At the ML-r²SCAN shifted to the HSE06 gap + SOC level, Nb<sub>2</sub>SnPbF<sub>14</sub> [P2<sub>1</sub>/m] shows an ideal PCE at 0.5 μm absorber thickness (direct transitions only) of 0.0 %.
At the ML-r²SCAN+rVV10 shifted to the HSE06 gap level, C<sub>15</sub>H<sub>12</sub>N<sub>2</sub>OS [P-1] shows an ideal PCE at 0.5 μm absorber thickness (direct transitions only) of 1.2 %.
At the ML-r²SCAN shifted to the HSE06 gap level, Li<sub>3</sub>ScO<sub>3</sub> [C2/m] shows an ideal PCE at 0.5 μm absorber thickness (direct transitions only) of 0.0 %.
According to ML-r²SCAN shifted to the HSE06 gap, Ca<sub>3</sub>Ga<sub>2</sub>N<sub>4</sub> [C2/c] has an ideal PCE at 0.5 μm absorber thickness (direct transitions only) of 3.0 %.
According to ML-r²SCAN+rVV10 shifted to the HSE06 gap, Sn<sub>14</sub>H<sub>6</sub>I<sub>2</sub>O<sub>4</sub> [P-1] has an ideal PCE at 0.5 μm absorber thickness (direct transitions only) of 19.5 %.
According to ML-r²SCAN+rVV10 shifted to the HSE06 gap, Cs<sub>12</sub>KNa<sub>3</sub>I<sub>16</sub> [C2/c] has an ideal PCE at 0.5 μm absorber thickness (direct transitions only) of 0.0 %.
According to ML-r²SCAN shifted to the HSE06 gap, ThAs2O7 [P21/c] has an ideal PCE at 0.5 μm absorber thickness (direct transitions only) of 0.0 %.
At the ML-r²SCAN+rVV10 shifted to the HSE06 gap level, Ce<sub>2</sub>SBrClF<sub>2</sub> [R-3m] shows an ideal PCE at 0.5 μm absorber thickness (direct transitions only) of 0.3 %.
According to ML-r²SCAN+rVV10 shifted to the HSE06 gap, AgLaF<sub>4</sub> [C2/c] has an ideal PCE at 0.5 μm absorber thickness (direct transitions only) of 0.0 %.
At the ML-r²SCAN shifted to the HSE06 gap level, MgAl<sub>2</sub>GeO<sub>6</sub> [C2/c] shows an ideal PCE at 0.5 μm absorber thickness (direct transitions only) of 0.1 %.
At the ML-r²SCAN shifted to the HSE06 gap level, MnV<sub>2</sub>Se<sub>2</sub>S<sub>2</sub> [C2/m] shows an ideal PCE at 0.5 μm absorber thickness (direct transitions only) of 25.7 %.
At the ML-r²SCAN+rVV10 shifted to the HSE06 gap level, InP<sub>4</sub>Rh<sub>3</sub>S<sub>16</sub> [P4mm] shows an ideal PCE at 0.5 μm absorber thickness (direct transitions only) of 12.5 %.